Estimated by a model fitted to DFT

ML-estimated r2SCAN+rVV10 gives hexagonal PtSn(10-10) grown on C40 TaGe2(10-10) a work of separation W_sep of 2.06 J m⁻². ML-estimated r2SCAN+rVV10 predicts that fcc Cu(111) grown on tetragonal InGaSb2(001) [zincblende (100)] (remark: this method failed a lab check: work of separation) has a work of separation W_sep of 1.55 J m⁻². ML-estimated r2SCAN+rVV10 predicts that Pm-3m SrTl(100) on Pm-3m MgPd(110) has a work of separation W_sep of 1.73 J m⁻². ML-estimated r2SCAN+rVV10 gives tetragonal Ni3P(100) grown on α-W(100) a work of separation W_sep of 5.55 J m⁻². ML-estimated r2SCAN+rVV10 gives cubic KZnF3(110) grown on cubic SrTiO3(100) a work of separation W_sep of 1.02 J m⁻². ML-estimated r2SCAN+rVV10 gives monoclinic La2Si2O7(011) grown on tetragonal SnO(001) a work of separation W_sep of 0.32 J m⁻². ML-estimated r2SCAN+rVV10 gives tetragonal NbPd3(001) grown on hexagonal Ru(0001) a work of separation W_sep of 5.36 J m⁻². ML-estimated r2SCAN+rVV10 predicts that Fm-3m LaSe(100) on P63/mmc BN(0001) (remark: this method failed a lab check: work of separation) has a work of separation W_sep of 0.39 J m⁻². ML-estimated r2SCAN+rVV10 predicts that fluorite-type PtIn2(111) grown on rhombohedral RbDyO2(10-14) (remark: this method failed a lab check: work of separation) has a work of separation W_sep of 0.77 J m⁻². ML-estimated r2SCAN+rVV10 gives 4H SiC(0001)B on P-3m1 MgO2H2(0001) a work of separation W_sep of 1.07 J m⁻². ML-estimated r2SCAN+rVV10 predicts that L21 Co2FeSi(111) grown on tetragonal Na2HgO2(001) (remark: this method failed a lab check: work of separation) has a work of separation W_sep of 1.05 J m⁻². ML-estimated r2SCAN+rVV10 gives Pm-3m Pd3Sn(110) on Pnma PtSi(011) a work of separation W_sep of 3.07 J m⁻². ML-estimated r2SCAN+rVV10 gives Sn(100)/PbF2(111) (remark: this method failed a lab check: a work of adhesion's change between two substrates) a work of separation W_sep of 0.44 J m⁻². ML-estimated r2SCAN+rVV10 gives palmierite-type Ba3P2O8(0001) grown on perovskite GdScO3(110) a work of separation W_sep of 1.27 J m⁻². ML-estimated r2SCAN+rVV10 gives C15 MgCu2(100) grown on ferroelectric orthorhombic ZrO2(100) (remark: this method failed a lab check: work of separation) a work of separation W_sep of 1.52 J m⁻². ML-estimated r2SCAN+rVV10 predicts that cubic Ir(110) grown on tetragonal MoSi2(001) has a work of separation W_sep of 5.01 J m⁻².